Machine-learning estimates for possibly hypothetical materials.

[ML-r²SCAN+rVV10] TlAgSe (Pnma), neutral Ag vacancy, Ag-rich: ΔEf = 0.4 eV
[ML-DFT-r2SCAN] orthorhombic Cu₃SbSe₄ (Pmn2₁, no. 31), neutral copper vacancy (V_Cu), Cu-rich conditions: ΔEf = 0.4 eV
[ML-DFT-r2SCAN] monoclinic Ta₁₂MoO₃₃ (C2, no. 5), neutral molybdenum vacancy (V_Mo), Mo-rich conditions: ΔEf = 12.2 eV
[ML-r²SCAN+rVV10] monoclinic GeBTe₆ (C2/m, no. 12), neutral germanium vacancy (V_Ge), Ge-rich conditions: ΔEf = 0.9 eV
[ML-r²SCAN+U] Li2Zn5Ti5O16 (P1), neutral O vacancy, O-rich: ΔEf = 4.9 eV
[ML-DFT-r2SCAN] cubic Rb₂BiNpO₆ (Fm3̄m, no. 225), neutral rubidium vacancy (V_Rb), Rb-rich conditions: ΔEf = 4.3 eV
[ML-DFT-r2SCAN] monoclinic Nb₂O₅ (C2/m, no. 12), neutral niobium vacancy (V_Nb), Nb-rich conditions: ΔEf = 13.1 eV
[ML-r²SCAN+U] double perovskite Ba₂NiWO₆, neutral barium vacancy (V_Ba), Ba-rich conditions: ΔEf = 9.9 eV
[ML-DFT-r2SCAN] orthorhombic Pd₂InSi (Pmmn, no. 59), neutral indium vacancy (V_In), In-rich conditions: ΔEf = 1.8 eV
[ML-DFT-r2SCAN] orthorhombic CaNiTiO₄ (Pnma, no. 62), neutral calcium vacancy (V_Ca), Ca-rich conditions: ΔEf = 8.9 eV
[ML-DFT-r2SCAN] orthorhombic Cu₂HgSiTe₄ (Pmn2₁, no. 31), neutral tellurium vacancy (V_Te), Te-rich conditions: ΔEf = 1.7 eV
[ML-DFT-r2SCAN] rhombohedral DyCu₃S₃ (R3̄, no. 148), neutral sulfur vacancy (V_S), S-rich conditions: ΔEf = 3.3 eV
[ML-DFT-HSE06] tetragonal HgCd₄Se₅ (I4̄, no. 82), neutral selenium vacancy (V_Se), Se-rich conditions: ΔEf = 2.1 eV
[ML-r²SCAN+rVV10] tetragonal TaWRe (I4mm, no. 107), neutral tungsten vacancy (V_W), W-rich conditions: ΔEf = 3.8 eV
[ML-r²SCAN+rVV10] MgGaAsTe (Pca21), neutral Mg vacancy, Mg-rich: ΔEf = 3.7 eV
[ML-DFT-r2SCAN] monoclinic La₂CeTa₂TiC₆ (Pm, no. 6), neutral carbon vacancy (V_C), C-rich conditions: ΔEf = 0.2 eV